These calculated values have been blurred a little, so none is exact.

Based on approximate HSE06, the ΔEm for 3D migration for Co diffusing interstitially in zincblende BAs (F-43m, q = 0, unpaired electrons: 1) is estimated at 1.46 eV.
Going by approximate r²SCAN, the ΔEm for 3D migration for Pd migration by the interstitial mechanism in SrTiO3 (I4/mcm, tetragonal, charge +2) should be 2.9 eV.
Within the approximate HSE06 approximation, the binding energy (Fermi level at the valence band maximum, > 0 is attractive) for a defect pair of a vacant Cd site and Te-site F in cubic CdTe takes the value about 0.6 eV.
In the case of Ba5Ta4O15(0001) contacted by aluminum(111) (remark: this method failed a lab check: a barrier's change between two metals on one substrate), the EF − Ev at the interface from approximate r2SCAN+rVV10 with HSE06 band edges is about 3.85 eV.
Checked the approximate PBE0 charge-state transition level (0/+) referenced to the VBM for a defect pair of Zr-site Y and O-site F in monoclinic ZrO2 (P21/c) and got about 0.75 eV.
Entry for O incorporated on As or P sites at the In0.5Ga0.5As/InP(001) heterojunction interface (1.43×10¹⁴ per cm²): approximate HSE06 energy to transfer the dopant from the In0.5Ga0.5As interior to the interface = about -0.17 eV.
In the approximate r²SCAN description of vacancy-mediated vanadium diffusion on the Co sublattice in fluorite-type CoSi2 (Fm-3m) (remark: The search reached its limit of time before it had tried every likely hop, so a lower path is likelier than usual), the ΔEm for 3D migration is 2.51 eV.
With the approximate r²SCAN functional, the migration energy along [0 0 1] for Ca migration by the interstitial mechanism in SnO2 (P42/mnm, rutile, charge +2) works out to about 0.8 eV.
The ΔEc (In0.625Al0.375As0.5625Sb0.4375 relative to GaSb) for GaSb/In0.625Al0.375As0.5625Sb0.4375 on GaSb(001), according to approximate HSE06 with spin–orbit coupling, is -0.05 eV.
In the case of the SiGe(110)–HfGa3 interface (remark: this method failed its lab check), the EF − Ev at the interface from approximate r2SCAN with HSE06 band edges is about 0.3 eV.
The value we adopt for the approximate HSE06 binding energy (neutral defects, > 0 is attractive) of a defect pair of B-site Mg and B on the N site in hexagonal BN is about 3.29 eV.
The interface segregation energy E_seg with respect to bulk Si obtained with approximate r²SCAN for GaP on Si(001) with Al incorporated on Si sites at the interface (0.84×10¹⁴ per cm²) is -1.06 eV.
Within the approximate r²SCAN approximation, the minimum segregation energy for iridium containing dissolved indium at 400 kelvin takes the value about -1.18 eV.
In the approximate r²SCAN description of a defect pair of a substitutional Si atom and a substitutional Si atom in C (Fd-3m), the charge-state transition level (0/+) referenced to the VBM is 0.53 eV.
